{"compound": "Si5Ir4Ag", "space_group": "P4/mmm", "method": "ML-r2SCAN meta-GGA", "ΔH_f [eV/atom]": -0.4}
{"compound": "amorphous Te39Ga22P22Zn17 oxide", "method": "ML-r²SCAN+rVV10", "remark": "a learned potential made the glass", "Young's modulus E [GPa]": 54}
{"compound": "melt-quenched amorphous Si8Te55Se37", "method": "ML-r²SCAN+D3", "remark": "a learned potential made the glass", "predicted band gap excluding tail states [eV]": 1.1}
{"compound": "Al2IrTb", "space_group": "Cmcm", "method": "ML-r2SCAN meta-GGA", "modulus of rigidity (G) [GPa]": 47}
{"compound": "MgMnTe2", "space_group": "Cm", "method": "ML-r²SCAN+rVV10", "hole mass [m0]": 1.3}
{"compound": "melt-quenched amorphous Zr49Ge34Si17", "method": "ML-r²SCAN with HSE06's shift", "remark": "a learned potential made the glass; this method failed a lab check", "predicted E_Tauc [eV]": 2.6}
{"compound": "Rb16Si2Pt4O19", "space_group": "Pmm2", "system": "300 K", "method": "ML-r2SCAN meta-GGA", "κ_lat without phonon-isotope scattering [W/mK]": 0.7}
{"compound": "amorphous Sr0.5Ti0.5O0.91N0.39 on InGaAs2", "method": "ML-r²SCAN with hybrid band edges", "remark": "a learned potential made the glass; this method failed a lab check", "conduction-band offset ΔE_c (Sr0.5Ti0.5O0.91N0.39 minus InGaAs2) [eV]": 2.2}
{"compound": "NdTlAs2S7", "space_group": "P2_1/c", "system": "(010) facet, from the bulk band edges", "method": "ML-r²SCAN+rVV10", "remark": "4f levels left out", "ionization energy [eV]": 6.0}
{"compound": "R-3 BaSnF6 (10-10)/Cmcm SnSe (010)", "method": "ML-r²SCAN+rVV10", "remark": "this method failed a lab check", "work per unit area to separate the interface into two free surfaces [J m-2]": 0.2}
{"compound": "SrFe3C4S12", "space_group": "R3", "method": "ML-HSE06 hybrid DFT", "optical permittivity ε_opt": 6.1}
{"compound": "W3Fe4Zr2", "space_group": "Pmn2_1", "method": "ML-r²SCAN+rVV10", "average linear thermal expansion coefficient at 300 K [×10⁻⁶ K⁻¹]": 6}
{"compound": "melt-quenched amorphous La0.5Si0.44Y0.06O1.251N0.313", "method": "ML-r2SCAN meta-GGA", "remark": "a learned potential made the glass", "predicted E_gap (incl. tail states) [eV]": 3.4}
{"compound": "AgTiSrP2", "space_group": "I-4m2", "method": "ML-r2SCAN meta-GGA", "bare plasma frequency ω_pl [eV]": 2.0}
{"compound": "BiPdV", "space_group": "Pmn21", "method": "ML-r²SCAN+rVV10", "ΔH_f [eV/atom]": -0.2}
{"compound": "P63/mmc BaAgSb(0001) on R-3c NdAlO3(0001)", "method": "ML-r²SCAN+rVV10", "remark": "this method failed a lab check", "work per unit area to separate the interface into two free surfaces [J m-2]": 0.7}
{"compound": "TmHI2", "space_group": "P63/mmc", "system": "(20-21) surface", "method": "ML-r2SCAN meta-GGA", "*NH3 adsorption energy ΔE from r2SCAN [eV]": -1.0}
{"compound": "Al2Pd5Pr", "space_group": "I4/mmm", "system": "(001) facet", "method": "ML-r2SCAN meta-GGA", "surface energy per unit area [J m-2]": 1.4}
{"compound": "Ni4InCr4YLa6", "space_group": "Pmm2", "system": "(110) facet", "method": "ML-r2SCAN meta-GGA", "vacuum work function [eV]": 2.9}
{"compound": "perovskite-type Rh3ScB", "system": "Rh–Sc antisite pair, charge: 0", "method": "ML-r2SCAN meta-GGA", "energy required to interchange two atoms on nearby lattice sites [eV]": 4.4}
{"compound": "Pr2W3O12", "space_group": "P-421m", "method": "ML-r²SCAN0", "remark": "without LO-TO splitting", "top zone-centre optical mode [cm-1]": 1051}
{"compound": "Bi2O2(SO4)", "space_group": "Cm", "method": "ML-r2SCAN meta-GGA", "static dielectric constant": 39}
{"compound": "CuMgSe", "space_group": "Pnma", "system": "(410) facet", "method": "an ML model of the study of adsorption in HSE06 (starting from r²SCAN+rVV10's structures)", "E_ads(O) from HSE06 [eV]": 0.2}
{"compound": "LaGa2BiO6", "space_group": "R-3c", "method": "ML-r²SCANh", "static dielectric constant": 49}
{"compound": "amorphous SiO2/HfO2 interface modified by an oxide layer of 75 at.% Ag and 25 at.% Gd on a cation basis", "method": "ML-r2SCAN meta-GGA", "remark": "a learned potential made the glass; this method failed a lab check; the HfO2 is largely crystalline", "threshold voltage shift ΔV_th [V]": -0.89}
{"compound": "NaTaO3/CaZr0.5Ge0.5O3 on GdScO3(001)", "method": "an ML model of a dielectric-dependent hybrid with spin–orbit coupling", "remark": "this method failed a lab check", "conduction band offset of CaZr0.5Ge0.5O3 with respect to NaTaO3 [eV]": 2.0}
{"compound": "NiNb2O6", "space_group": "P42/mnm", "system": "(201) surface, from the bulk band edges", "method": "ML-r²SCAN+U", "ionization energy [eV]": 7.5}
{"compound": "Ag3Mg10Ca5Ge7", "space_group": "C2/m", "method": "ML-r2SCAN meta-GGA", "modulus of rigidity (G) [GPa]": 37}
{"compound": "MoS2 monolayer contacted by Cu (111)", "method": "ML-r²SCAN+rVV10 with HSE06 band edges", "remark": "this method failed a lab check", "electron Schottky barrier [eV]": 0.5}
{"compound": "Fm-3m Al (111)/I4_1/amd Sn (101)", "method": "ML-r²SCAN+rVV10", "remark": "this method failed a lab check", "work per unit area to separate the interface into two free surfaces [J m-2]": 1.3}
{"compound": "ScHo3O6", "space_group": "P2_1/c", "system": "Mg_Sc defect", "method": "ML-HSE06 hybrid DFT", "remark": "further charges may be stable; 4f levels left out", "trap level E_t − E_v (0/-) [eV]": 0.6}
{"compound": "Pnma Co2Si (100)/Fm-3m Ir (110)", "method": "ML-r²SCAN+rVV10", "remark": "this method failed a lab check", "work per unit area to separate the interface into two free surfaces [J m-2]": 6.0}